ML estimates for real and hypothetical materials (not calculations).

Task: estimate the ML-DFT-r2SCAN result for Hf4Ru12C3 (space group P4/mmm).
Answer: bulk resistivity at room temperature 23.2 μΩ cm

Task: estimate the ML-DFT-r2SCAN result for monoclinic Ga17 Ge2 N9 Na4 Ta12 (space group Cm).
Answer: bulk resistivity at room temperature 43.6 μΩ cm

Task: estimate the ML-DFT-r2SCAN result for tetragonal Cd3 Sr4 Tl1 (space group I4/mmm).
Answer: bulk resistivity at room temperature 33.8 μΩ cm

Q: What does ML-DFT-r2SCAN give for orthorhombic Bi1 Sr1 (space group Cmcm)?
A: The bulk resistivity at room temperature is 60 μΩ cm.